Surrogate-model predictions

According to estimated HSE06, a nearest-neighbor pair of a nitrogen atom occupying a carbon site and a silver atom occupying a carbon site in 4H-SiC (P63mc) (remark: shallow levels aren't counted) has a charge transition level (+1/0) below the conduction band minimum of 2.16 eV.
According to estimated HSE06, the B_Al-N_i complex in α-Al2O3 (remark: shallow levels aren't counted) has a +1/0 ionization level above the VBM of 3.13 eV.
At the surrogate HSE06 level, yttrium substituting for hafnium next to a V_Hf vacancy in polar orthorhombic HfO2 shows a pair binding energy (Y_Hf(-1) + v_Hf(-1) → Y_Hf–v_Hf(-2)) of 0.08 eV.
According to estimated r2SCAN, Fe migration by the interstitial mechanism in GaN (P63mc) (wurtzite, charge +3) has a kinetic barrier to long-range diffusion of 1.55 eV.